Machine-learning estimates, not calculations

{"compound": "rhombohedral LaAlO3", "space_group": "R-3c", "system": "Al on La's site next to Ga on La's site", "method": "ML-DFT-HSE06", "binding energy (positive if they attract) (Al_La(+1) + Ga_La(0) → Al_La–Ga_La(+1)) [eV]": 0.38}
{"compound": "diamond-cubic Ge", "space_group": "No. 227", "system": "substitutional selenium atom next to lithium at an interstitial site", "method": "ML-DFT-HSE06", "binding energy (positive if they attract) (Se_Ge(+2) + Li_i(+1) + 2 e⁻ → Se_Ge–Li_i(+1)) [eV]": 0.16}
{"compound": "zinc-blende GaAs", "system": "calcium on the gallium site next to chromium at an interstitial site", "method": "surrogate DFT-HSE06", "binding energy (positive if they attract) (between neutral defects) [eV]": 1.54}
{"compound": "baddeleyite (ZrO2)", "system": "tin on the zirconium site next to interstitial oxygen", "method": "estimated DFT-HSE06", "binding energy (positive if they attract) (between neutral defects) [eV]": -0.01}
{"compound": "m-HfO2", "system": "scandium on the hafnium site next to chromium at an interstitial site", "method": "ML-estimated DFT-HSE06", "binding energy (positive if they attract) (between neutral defects) [eV]": 3.75}
{"compound": "zinc-blende Si0.5Ge0.5", "system": "aluminum on the germanium site next to gallium on the silicon site, modeled as an ordered alloy", "method": "ML-DFT-HSE06", "binding energy (positive if they attract) (Al_Ge(-1) + Ga_Si(-1) + 2 h⁺ → Al_Ge–Ga_Si(0)) [eV]": -0.06}
{"compound": "bixbyite In2O3", "space_group": "Ia-3", "system": "Ca on In's site next to Zn on In's site", "method": "estimated DFT-HSE06", "binding energy (positive if they attract) (Ca_In(-1) + Zn_In(0) → Ca_In–Zn_In(-1)) [eV]": 0.36}
{"compound": "zinc-blende GaP", "system": "selenium on the phosphorus site next to silicon on the gallium site", "method": "surrogate DFT-HSE06", "binding energy (positive if they attract) (Se_P(+1) + Si_Ga(+1) + 2 e⁻ → Se_P–Si_Ga(0)) [eV]": -0.17}
{"compound": "α-Al2O3", "space_group": "No. 167", "system": "beryllium on the aluminum site next to cobalt at an interstitial site", "method": "ML-predicted DFT-HSE06", "binding energy (positive if they attract) (Fermi level at the conduction band's bottom) [eV]": 0.22}
{"compound": "zinc-blende SiC", "system": "phosphorus on the silicon site next to tellurium on the carbon site", "method": "ML-predicted DFT-HSE06", "binding energy (positive if they attract) (P_Si(+1) + Te_C(+2) + e⁻ → P_Si–Te_C(+2)) [eV]": -0.63}
{"compound": "indium gallium zinc oxide InGaZnO4", "space_group": "No. 10", "system": "calcium on the indium site next to antimony on the zinc site, modeled as an ordered alloy", "method": "ML-DFT-HSE06", "binding energy (positive if they attract) (Fermi level at the valence band's top) [eV]": 0.39}
{"compound": "wurtzite GaN", "space_group": "P63mc", "system": "C on N's site next to F on N's site", "method": "estimated DFT-HSE06", "binding energy (positive if they attract) (Fermi level at mid-gap) [eV]": 1.12}